According to ML-r²SCAN, Nb6MoPt [P-1] has a predicted bandgap of 0.00 eV.